## Li2S2 [P42/mnm]
ML-r²SCAN results
shear modulus: 14 GPa